| crystal | space group | system | functional | remark | result |
|---|---|---|---|---|---|
| Mn2Si3 | P-4c2 | - | ML-r2SCAN meta-GGA | - | mean electron mass 2.7 m_e |
| Ca2MoO4 | Fd-3m | Ca on Mo's site | ML-HSE06 hybrid DFT | further charges may be stable | transition level above valence band (0/-1) 1.1 eV |
| (021)-oriented Sb<sub>2</sub>TiO<sub>5</sub> surface | Cmcm | - | ML-r2SCAN+rVV10 | - | ionization energy 5.7 eV |
| Pd2TaO6 | P42/mnm | neutral O vacancy, O-rich | ML-r2SCAN meta-GGA | - | defect formation energy 1.8 eV |
| Ag<sub>2</sub>Ac<sub>4</sub>LiNaO<sub>8</sub> | P4/mmm | - | ML-r2SCAN meta-GGA | - | electronic permittivity by r2SCAN 4.4 |
| RhRuGa<sub>5</sub>In<sub>5</sub>Mn<sub>4</sub> | I4/mmm | - | ML-r2SCAN meta-GGA | - | bulk modulus 87 GPa |
| hexagonal SrAg<sub>5</sub>(10-10)/orthorhombic Ag<sub>2</sub>GeO<sub>3</sub>(010) interface | - | - | ML-r2SCAN+rVV10 with HSE06 band edges | this method failed a lab check | electron barrier 0.0 eV |
| cubic CdSe(110) covered by orthorhombic ScAlO<sub>3</sub>(100) | - | - | ML-r2SCAN+rVV10 | this method failed a lab check | work of separation 0.6 J/m² |
| Hf2Zr3Ti20In5 | R-3m | - | ML-HSE06 hybrid DFT | - | estimated band gap 0.0 eV |
| PtRb<sub>6</sub>Ge<sub>2</sub>S<sub>8</sub> | P-1 | - | ML-HSE06 hybrid DFT | - | estimated band gap 3.2 eV |
| Tl<sub>4</sub>Ce<sub>4</sub>Ge<sub>8</sub>S<sub>8</sub>O | C2/m | - | ML-r2SCAN and r2SCAN+rVV10 | - | electronic permittivity 10 |
| InGaAs (In fraction 0.4375)/HgMgS (Hg fraction 0.6875) (substrate: InP(001)) | - | - | ML-HSE06 + spin-orbit coupling | this method failed a lab check | hole barrier from the first layer into the second 0.9 eV |
| ML SnSe<sub>2</sub> in contact with Td-WTe<sub>2</sub> | - | - | ML-r2SCAN+rVV10 with HSE06 band edges | this method failed a lab check | electron barrier 0.2 eV |
| (20-1)-oriented Fe<sub>13</sub>Mn<sub>3</sub>Si<sub>6</sub>P<sub>6</sub> surface | Pm | - | ML-r2SCAN meta-GGA | - | work function 4.6 eV |
| film of trigonal MgO<sub>2</sub>H<sub>2</sub>(0001) on monoclinic Ba<sub>2</sub>Bi<sub>2</sub>O<sub>5</sub>(100) | - | - | ML-r2SCAN+rVV10 with HSE06 band edges | - | valence offset (film less substrate) -0.9 eV |
| PdSn/GaSb(100) | - | - | ML-r2SCAN meta-GGA | - | interface energy 0.6 J/m² |
| Co<sub>5</sub>Mg<sub>20</sub>Y<sub>27</sub>La<sub>18</sub> | R3 | - | ML-r2SCAN meta-GGA | - | phonon-limited resistivity at 300 K 220 μΩ cm |
| (100)-oriented AgCu<sub>2</sub>In<sub>7</sub>Zn<sub>6</sub>Y<sub>6</sub>La<sub>3</sub> surface | P1 | - | ML-r2SCAN meta-GGA | - | surface energy 1.1 J/m2 |
| La<sub>2</sub>Br<sub>5</sub>Cl | Pm | - | ML-HSE06 hybrid DFT | - | estimated band gap 4.8 eV |
| C15H14FeO4 | P1 | - | ML-r2SCAN+rVV10 | - | mean electron mass 9 m_e |
| SnS | Cmcm | interstitial O | an ML model of the study of a defect (r2SCAN+rVV10, against HSE06's band edges) | further charges may be stable | defect's formation energy in mid-gap, under the growth that favours it 1.2 eV |
| orthorhombic ZrO<sub>2</sub>(210) covered by orthorhombic PtSi(100) | - | - | ML-r2SCAN+rVV10 | this method failed a lab check | work of separation 1.8 J/m² |
| (011)-oriented Al<sub>2</sub>Ca<sub>3</sub>O<sub>6</sub> surface | P-1 | - | ML-r2SCAN meta-GGA | - | ionization energy 5.0 eV |
| Zn<sub>0.4375</sub>Mg<sub>0.5625</sub>S<sub>0.25</sub>Se<sub>0.75</sub>/Si (substrate: Si<sub>0.75</sub>Ge<sub>0.25</sub>(001)) | - | - | ML-HSE06 + spin-orbit coupling | this method failed a lab check | electron barrier from the first layer into the second -0.5 eV |
| orthorhombic Sr<sub>2</sub>Ge(100) covered by trigonal Sc<sub>2</sub>C(0001) | - | - | ML-r2SCAN+rVV10 | this method failed a lab check | work of separation 1.0 J/m² |
| HgCd2S3 | Cc | Ge on S's site | an ML model of the study of a defect (r2SCAN+rVV10, against HSE06's band edges) | further charges may be stable | defect's formation energy in mid-gap, under the growth that favours it 2.6 eV |
| Bi | Fm-3m | dilute V solute | ML-r2SCAN meta-GGA | - | heat of solution from its element 1.0 eV |
| Zr<sub>2</sub>Rh/BeTe(110) | - | - | ML-r2SCAN meta-GGA | - | interface energy 0.1 J/m² |
| YIn<sub>3</sub>/diamond(100) | - | - | ML-r2SCAN meta-GGA | - | interface energy 4.0 J/m² |
| Bi<sub>5</sub>SnCa<sub>8</sub> | I-4 | - | ML-r2SCAN+rVV10 | - | plasma frequency 1.3 eV |
| BiBaLi<sub>3</sub>Te | R3m | - | ML-HSE06 hybrid DFT | - | estimated band gap 1.4 eV |
| Ga<sub>3</sub>AuSr | Cmcm | neutral gold vacancy, Au-rich | ML-r2SCAN meta-GGA | - | defect formation energy 1.7 eV |